Surrogate-model predictions for known or invented materials (not simulated directly):

Compound  Space group  System  Theory  Result
CaB2C2  P3m1  T = 300 K  ML-r2SCAN meta-GGA  median relaxation time τ of the heat carriers 7.4 ps
Sn2Ga2Mn  P4/mbm  -  ML-r2SCAN meta-GGA  imaginary part of the interband dielectric function at 1.5 eV 45.7